Compound; Symmetry; Method; Static dielectric constant
tetragonal YAg(SeO4)2; I-4, #82; ML-DFT (r2SCAN); 12.6